Machine-learning estimates, not calculations

We ran surrogate hybrid DFT (HSE06) on a complex of Ti replacing Hf and interstitial vanadium in ferroelectric orthorhombic hafnium(IV) oxide and found that its binding energy (positive if they attract) (Ti_Hf(0) + vanadium_i(+1) → Ti_Hf–vanadium_i(+1)) is 0.7 eV.